According to ML-r2SCAN meta-GGA, In(ZrO$_{3}$)F (space group P2$_{1}$/c) has a bandgap (r2SCAN, SOC not included) of 3.93 eV.
At the ML-r2SCAN meta-GGA level, LaZr$_{2}$F$_{11}$ (space group Ibam) shows a bandgap (r2SCAN, SOC not included) of 6.78 eV.
According to ML-r2SCAN meta-GGA, LiBiO$_{2}$ (space group I$\bar{4}$2d) has a bandgap (r2SCAN, SOC not included) of 2.02 eV.
At the ML-r2SCAN meta-GGA level, BaCu2FeH8 (space group P-3m1) shows a bandgap (r2SCAN, SOC not included) of 1.33 eV.
According to ML-r2SCAN meta-GGA, La$_{3}$CdAlSe$_{7}$ (space group P4$_{2}$/mnm) has a bandgap (r2SCAN, SOC not included) of 2.09 eV.
At the ML-r2SCAN meta-GGA level, C$_{15}$H$_{9}$Mg$_{2}$N (space group P$\bar{1}$) shows a bandgap (r2SCAN, SOC not included) of 2.24 eV.
According to ML-r2SCAN meta-GGA, SbSiSe (space group P$\bar{1}$) has a bandgap (r2SCAN, SOC not included) of 0.70 eV.
According to ML-r2SCAN meta-GGA, AgInGeSe4 (space group I-4) has a bandgap (r2SCAN, SOC not included) of 1.41 eV.